{"formula": "Mg17Zn3RuRh12", "sg": "Pmm2", "xc": "ML-r²SCAN", "shear modulus [GPa]": 55}
{"formula": "Ag2MgGeS4", "sg": "Pmn21", "xc": "ML-r²SCAN", "shear modulus [GPa]": 16.4}
{"formula": "ordered KHf0.5Ti0.5AuO4", "sg": "P4/nmm", "xc": "ML-r²SCAN", "shear modulus [GPa]": 35.9}
{"formula": "LiBa3Be3(BO3)3F4", "sg": "R3m", "xc": "ML-r²SCAN", "shear modulus [GPa]": 34.2}
{"formula": "Sr6Tm3Mg6Ga3Se22", "sg": "Cmc21", "xc": "ML-r²SCAN", "shear modulus [GPa]": 25.6}
{"formula": "GePdF6", "sg": "P-1", "xc": "ML-r²SCAN+rVV10", "shear modulus [GPa]": 24.0}
{"formula": "Ba2TaS4", "sg": "Pnma", "xc": "ML-r²SCAN", "shear modulus [GPa]": 14.7}
{"formula": "Co4B3", "sg": "C2/c", "xc": "ML-r²SCAN", "shear modulus [GPa]": 124}
{"formula": "Sr2GeO4", "sg": "I4/mmm", "xc": "ML-r²SCAN+rVV10", "shear modulus [GPa]": 84}
{"formula": "GeTeO4", "sg": "Pca21", "xc": "ML-r²SCAN+U", "shear modulus [GPa]": 38.2}
{"formula": "AgAsS2", "sg": "C2/c", "xc": "ML-r²SCAN", "shear modulus [GPa]": 10.4}
{"formula": "ScAu7Ga2", "sg": "I4/mmm", "xc": "ML-r²SCAN", "shear modulus [GPa]": 23.2}
{"formula": "BaPb3CaSnTe6", "sg": "P3m1", "xc": "ML-r²SCAN+rVV10", "shear modulus [GPa]": 22.2}
{"formula": "MgCd2TeS2", "sg": "P-4", "xc": "ML-r²SCAN+rVV10", "shear modulus [GPa]": 15.8}
{"formula": "Y2MgBiPSe7", "sg": "R-3m", "xc": "ML-r²SCAN+rVV10", "shear modulus [GPa]": 18.5}
{"formula": "BaRh2Zn", "sg": "R3m", "xc": "ML-r²SCAN", "shear modulus [GPa]": 26.6}
{"formula": "Sr9Pb3Hg6Sn6Sb2Se32", "sg": "R3", "xc": "ML-r²SCAN", "shear modulus [GPa]": 14.4}
{"formula": "TiPd7BeGa3", "sg": "P63/mmc", "xc": "ML-r²SCAN", "shear modulus [GPa]": 51}
{"formula": "La2CoCu2Ru2", "sg": "Cmce", "xc": "ML-PBEsol", "shear modulus [GPa]": 30.3}
{"formula": "Mg16AlSn2Ge4W", "sg": "C2/m", "xc": "ML-r²SCAN", "shear modulus [GPa]": 35.9}
{"formula": "CaMg3H4Br4O4", "sg": "P-3m1", "xc": "ML-r²SCAN+rVV10", "shear modulus [GPa]": 15.9}
{"formula": "Ti3Fe5AlIn3", "sg": "P3m1", "xc": "ML-r²SCAN+rVV10", "shear modulus [GPa]": 53}
{"formula": "CaMgGaAl", "sg": "R3m", "xc": "ML-r²SCAN", "shear modulus [GPa]": 32.5}
{"formula": "RbCoPt2O6", "sg": "P-31m", "xc": "ML-r²SCAN+U", "shear modulus [GPa]": 31.1}